crystal, theory, remark, result
Pb2ZrTiO6(110) [perovskite (100)] covered by Sr2Si(100), ML-r²SCAN+rVV10 with HSE06 band edges, -, valence band lineup (Sr2Si measured from Pb2ZrTiO6) 2.9 eV
CdZnTe2(100) [zincblende (110)] covered by LiRhO2(0001), ML-r²SCAN+rVV10 with HSE06 band edges, -, valence band lineup (LiRhO2 measured from CdZnTe2) 0.2 eV
RbErO2(10-14) covered by monoclinic Al2O3(100), ML-r²SCAN+rVV10 with HSE06 band edges, 4f levels left out, valence band lineup (Al2O3 measured from RbErO2) -0.9 eV
"Mg2Sn(110) covered by MgCl2(0001), lattice match 4", ML-r²SCAN+rVV10 with HSE06 band edges, -, valence band lineup (MgCl2 measured from Mg2Sn) -5.4 eV
cubic PbTiO3(110) covered by Na2Te(111), ML-r²SCAN+rVV10 with HSE06 band edges, -, valence band lineup (Na2Te measured from PbTiO3) 1.4 eV
LaAsTe(001) covered by Ca2SiO4(100), ML-r²SCAN+rVV10 with HSE06 band edges, -, valence band lineup (Ca2SiO4 measured from LaAsTe) -3.7 eV
hexagonal ZnS(0001)A [4H polytype] covered by RbLaS2(0001), ML-r²SCAN+rVV10 with HSE06 band edges, -, valence band lineup (RbLaS2 measured from ZnS) 3.1 eV
ZnSiN2(010) covered by Y3GaO6(110), ML-r²SCAN+rVV10 with HSE06 band edges, -, valence band lineup (Y3GaO6 measured from ZnSiN2) -0.9 eV
AgSbF6(100) covered by LaN(100), ML-r²SCAN+rVV10 with HSE06 band edges, -, valence band lineup (LaN measured from AgSbF6) 3.0 eV
RuSb2(010) covered by hexagonal CdS(10-10), ML-r²SCAN+rVV10 with HSE06 band edges, -, valence band lineup (CdS measured from RuSb2) -1.1 eV
Ge2ON2(110) covered by GeSe(001), ML-r²SCAN+rVV10 with HSE06 band edges, -, valence band lineup (GeSe measured from Ge2ON2) 2.4 eV
AlAs(110) covered by KDyS2(10-14), ML-r²SCAN+rVV10 with HSE06 band edges, 4f levels left out, valence band lineup (KDyS2 measured from AlAs) -1.1 eV
ScVO4(100) covered by In2O3(100), ML-r²SCAN+rVV10 with HSE06 band edges, -, valence band lineup (In2O3 measured from ScVO4) 0.7 eV
BaTe3(001) covered by Pr2O2S(01-11), ML-r²SCAN+rVV10 with HSE06 band edges, 4f levels left out, valence band lineup (Pr2O2S measured from BaTe3) -0.1 eV
BeSe(110) covered by CuScS2(11-20), ML-r²SCAN+rVV10 with HSE06 band edges, -, valence band lineup (CuScS2 measured from BeSe) 0.5 eV
As2Te3(201) covered by Ca3Ti2O7(100), ML-r²SCAN+rVV10 with HSE06 band edges, -, valence band lineup (Ca3Ti2O7 measured from As2Te3) -1.0 eV
SiGe(110) covered by SiS2(010), ML-r²SCAN+rVV10 with HSE06 band edges, -, valence band lineup (SiS2 measured from SiGe) -2.1 eV
"P4mm BaTiO3(110) on P4/nmm Bi2OS2(001), fit 2", ML-r²SCAN+rVV10 with HSE06 band edges, -, valence band lineup (BaTiO3 measured from Bi2OS2) -2.0 eV
LaCuO2(01-12) covered by Sr2Ta2O7(010), ML-r²SCAN+rVV10 with HSE06 band edges, -, valence band lineup (Sr2Ta2O7 measured from LaCuO2) -2.4 eV
TiCoSb(110) covered by Mg2GeO4(110), ML-r²SCAN+rVV10 with HSE06 band edges, -, valence band lineup (Mg2GeO4 measured from TiCoSb) -3.2 eV
CuCl(110) covered by CdGeAs2(110), ML-r²SCAN+rVV10 with HSE06 band edges, -, valence band lineup (CdGeAs2 measured from CuCl) 0.7 eV
Ta2O5(111) covered by SrSb2O6(11-20), ML-r²SCAN+rVV10 with HSE06 band edges, -, valence band lineup (SrSb2O6 measured from Ta2O5) -0.9 eV
InF3(0001) covered by ScAl3N4(010) [wurtzite (11-20)], ML-r²SCAN+rVV10 with HSE06 band edges, -, valence band lineup (ScAl3N4 measured from InF3) 3.9 eV
YCuO2(10-10) covered by Ga2AsP(100) [zincblende (110)], ML-r²SCAN+rVV10 with HSE06 band edges, -, valence band lineup (Ga2AsP measured from YCuO2) 1.3 eV
Si(111) covered by AlGaN2(100) [wurtzite (11-20)], ML-r²SCAN+rVV10 with HSE06 band edges, -, valence band lineup (AlGaN2 measured from Si) -2.2 eV
P42/ncm AuI(001) on F-43m TiNiSn(110), ML-r²SCAN+rVV10 with HSE06 band edges, -, valence band lineup (AuI measured from TiNiSn) -0.3 eV
BaS3(001) covered by TiPtGe(100), ML-r²SCAN+rVV10 with HSE06 band edges, -, valence band lineup (TiPtGe measured from BaS3) 1.1 eV
BAs(110) covered by CaPtF6(01-12), ML-r²SCAN+rVV10 with HSE06 band edges, -, valence band lineup (CaPtF6 measured from BAs) -3.4 eV
Pmn21 Cu2MgSiSe4(010) on Fd-3m Ge(100), ML-r²SCAN+rVV10 with HSE06 band edges, -, valence band lineup (Cu2MgSiSe4 measured from Ge) -1.2 eV
CaO2(001) covered by AlF3(01-12), ML-r²SCAN+rVV10 with HSE06 band edges, -, valence band lineup (AlF3 measured from CaO2) -6.4 eV
HfSiO4(101) covered by ZnO(10-10), ML-r²SCAN+rVV10 with HSE06 band edges, -, valence band lineup (ZnO measured from HfSiO4) 0.9 eV
LaOBr(001) covered by Cu3TaSe4(100), ML-r²SCAN+rVV10 with HSE06 band edges, -, valence band lineup (Cu3TaSe4 measured from LaOBr) 2.5 eV